Approximate values: calculated results with some random noise added.

Approximate r2SCAN substitutional impurity energy on the gallium site in the bulk region of Al0.5Ga0.5As, referenced to the principal interface site for Mn in place of Al or Ga at the interface of Al0.5Ga0.5As on GaAs(001) (1.56×10¹⁴ per cm²): 0.05 eV.
Within the approximate r2SCAN approximation, the E_rel (substitutional, Si atomic layer 3, main interface site = 0) for Zn in place of Ge or Si at the interface of Si0.75Ge0.25 on Si(110) (1.19×10¹⁴ per cm²) (remark: the alloy is an ordered stand-in) takes the value about 0.2 eV.
Approximate r2SCAN | Ga- or In-site Cd at the In0.25Ga0.75N-on-GaN(0001) interface (2.85×10¹⁴ per cm²) (remark: a nearly equal site gives another shift) | total energy with the impurity replacing Ga in the first atomic layer of GaN minus that with it at the main interface site | 0.03 eV
For interstitial sodium at the interface of germanium grown on (110)-oriented silicon (1.59×10¹⁴ per cm²), the energy change on moving from the main interface site to an interstitial site in the bulk of germanium at the approximate r2SCAN level of theory is 0.0 eV.
Estimated relative energy when substituting for Ge in the first Ge atomic layer (main interface site = 0) for interfacial Cu_i in GaAs/Ge(001) (1.55×10¹⁴ per cm²) (remark: another sort of site lies lower) (approximate r2SCAN): -0.71 eV.
At the approximate r2SCAN level, the substitutional dopant energy in the sixth silicon atomic layer from the interface, referenced to the primary interface site for Ga in place of Ge or Si at the interface of Si0.75Ge0.25 on Si(001) (1.69×10¹⁴ per cm²) (remark: the alloy is an ordered stand-in) is about 0.16 eV.
Result for substitutional C on Ge or Si sites at the Si0.75Ge0.25/Si(001) interface (1.69×10¹⁴ per cm²) (remark: the alloy is an ordered stand-in), approximate HSE06 level, energy change on moving the impurity from the main interface site to a substitutional site in the second atomic layer of Si: 0.06 eV.
When substitutional O on the N site at the AlN/GaN(0001) interface (2.85×10¹⁴ per cm²) is treated with approximate r2SCAN, the substitutional impurity energy on the nitrogen site in the bulk region of AlN, referenced to the principal interface site is about 0.48 eV.
In this work, the energy change on moving the impurity from the main interface site to the gallium site in the eighth atomic layer of GaAs for Ga- or In-site Mg at the In0.5Ga0.5P-on-GaAs(001) interface (1.56×10¹⁴ per cm²) at the approximate r2SCAN level is 0.15 eV.
Our approximate r2SCAN estimate of the substitutional impurity energy on the arsenic site in the second atomic plane of In0.5Al0.5As, referenced to the principal interface site for substitutional N on the As site at the In0.5Al0.5As/In0.5Ga0.5As(001) interface (1.44×10¹⁴ per cm²) is 0.00 eV.
Next is substitutional Ga on Ge or Si sites at the Si0.75Ge0.25/Si(001) interface (1.69×10¹⁴ per cm²) (remark: the alloy is an ordered stand-in), where approximate r2SCAN puts the substitutional impurity energy on the silicon site in the second atomic plane of Si0.75Ge0.25, referenced to the principal interface site at -0.03 eV.
Applied to Si in place of Ga or In at the interface of In0.5Ga0.5As on InP(001) (1.43×10¹⁴ per cm²) (remark: another sort of site lies lower), approximate r2SCAN gives the energy relative to the main interface site (In site, third atomic layer of InP) as about 0.11 eV.
Here the substitutional impurity energy on the indium site in the bulk region of In0.5Al0.5P, referenced to the principal interface site for an interfacial Cd impurity occupying the Al, Ga or In site in the In0.5Al0.5P-on-In0.5Ga0.5P(001) heterostructure (1.55×10¹⁴ per cm²) is given by approximate r2SCAN as 0.21 eV.
